Machine-learning estimates for real and hypothetical materials (not first-principles results).

Crystal; Space group; Theory; Predicted band gap in the presence of spin-orbit coupling [eV]
MnAu6Ga12; R-3; ML-r2SCAN; 0.0
HfGaAl; Pnma, #62; ML-r2SCAN; 0.0
Y5Sn3S; P6_3/mcm, #193; ML-r2SCAN; 0.0
Ti2PoS6; C2/c; ML-HSE06; 1.0